A Ce dopant on a Ca site (Ce_{Ca}) in BaCaO2 (space group Pnma) was studied in ML-HSE06 (remark: further charges may be stable), where its (0/+1) level relative to the valence band maximum equals 4.07 eV.
MgIn4P4S (space group R3m) was studied in ML-r2SCAN, where its modulus of elasticity in shear equals 30.5 GPa.
trirutile ZnSb2O6(100) covered by fcc Ag(111) was studied in ML-r2SCAN+rVV10 (remark: this method failed a lab check), where its interfacial work of separation equals 1.15 J/m^2.
Within ML-r2SCAN on a learned potential's paths, migration of the Mo vacancy in molybdenum hemicarbide (space group P-31m) (path: the easiest) is found to have an activation energy for migration of 2.46 eV.